LaTa2O6 [P21/c]
functional: ML-r²SCAN
Im ε<sub>inter</sub> at ħω = 1 eV: 3.4